A fitted model's guesses for known or invented materials (not first-principles results):

ML-r²SCAN+rVV10 run on La₂TiSe₅ [Pnma, No. 62], neutral Se vacancy (V_Se), Se-rich regime finished: defect formation enthalpy ΔHf = 2.58 eV
ML-r2SCAN meta-GGA run on Co₄₆Pb₁₆Ti₃₈ glass (remark: a learned potential made the glass) finished: density = 8.11 g cm⁻³
ML-HSE06 hybrid DFT run on Sr₂Ta₂O₇ [Fd-3m, No. 227] finished: ion-clamped dielectric constant = 4.22
an ML model of the study of adsorption in HSE06+D4 (starting from r²SCAN's structures) run on (210) WCrSi surface [Pnma, No. 62] finished: E_ads(H) from HSE06+D4 = -1.02 eV
ML-r2SCAN meta-GGA run on Bi₂Nb₃O₆ [Ima2, No. 46] (remark: without LO-TO splitting) finished: highest phonon wavenumber at q = 0 (without LO–TO splitting) = 698 1/cm
ML-r²SCAN with hybrid band edges run on amorphous Si0.8Sc0.2O1.9 on monolayer WS2 (remark: a learned potential made the glass; this method failed a lab check) finished: electron barrier height = 2.55 eV
ML-r²SCAN+rVV10 with HSE06 band edges run on Pd(111)–1L-antimonene interface (remark: this method failed a lab check) finished: n-type Schottky barrier = 1.01 eV
ML-r²SCAN+rVV10 run on PtSO₄ [Cc, No. 9] finished: modulus of rigidity = 18.1 GPa
ML-HSE06 hybrid DFT run on Ba₂CdWO₆ [C2/m, No. 12] finished: predicted band gap Eg = 4.65 eV
an ML model of the study of adsorption in HSE06 (starting from r²SCAN's structures) run on (011) Pr₂W₂Zn₃ surface [P2₁/c, No. 14] finished: E_ads of CO (HSE06) = -2.19 eV
ML-r²SCAN+rVV10 run on SrGeO₃(10-1)/Sr₃SiO(010) (remark: this method failed a lab check) finished: work of separation = 1.23 J/m^2
ML-r2SCAN meta-GGA run on Na₂CuP₂O₇ [I23, No. 197] finished: predicted band gap Eg = 1.70 eV
ML-r2SCAN meta-GGA run on MgPd6Ga5 [Cmmm] finished: bare plasma frequency ωpl = 7.02 eV
ML-r²SCAN+rVV10 with HSE06 band edges run on KLuBeSe₃ [Cmcm, No. 63], K-on-Lu antisite (K_Lu), growth conditions giving the lowest defect formation energy (remark: further charges may be stable) finished: formation energy with the Fermi level at midgap = 0.83 eV
ML-r²SCAN+rVV10 run on (1-10) SrGa₂AsIO₄ surface [P1, No. 1] finished: ionization potential (IP) = 5.35 eV
ML-r²SCAN+rVV10 run on (01-12) Sr₂Sn₃S₈ surface [R-3m, No. 166] finished: surface energy per unit area = 0.50 J/m^2